La₆PtTe₂ (No. 189) by ML-r²SCAN+rVV10 → plasma frequency ωp 2.0 eV
Ca₈Al₃₆Ga₃Ni (No. 193) by ML-r²SCAN → plasma frequency ωp 3.7 eV
Pu₂Br₈F (No. 12) by ML-r²SCAN → plasma frequency ωp 0.9 eV
Y₁₂Ti₉Si₂Ge (No. 148) by ML-r²SCAN → plasma frequency ωp 1.1 eV
YTiAg4 (F-43m) by ML-r²SCAN → plasma frequency ωp 3.2 eV
PdIr₃Pt₁₂ (No. 123) by ML-r²SCAN → plasma frequency ωp 5.7 eV
CaAg₂Sn₂ (No. 12) by ML-r²SCAN → plasma frequency ωp 5.2 eV
La5Al3Ge2Pt12Rh2 (P3m1) by ML-r²SCAN → plasma frequency ωp 2.6 eV
NaGa (Pnma) by ML-r²SCAN → plasma frequency ωp 3.3 eV
ordered Zr₁.₅Ti₀.₅As (No. 71) by ML-r²SCAN → plasma frequency ωp 2.8 eV
CaThPd₆B (No. 160) by ML-r²SCAN → plasma frequency ωp 3.0 eV
Ga₄Ag₄GeOs (No. 164) by ML-r²SCAN, from the Fermi surface → mean plasma frequency 5.0 eV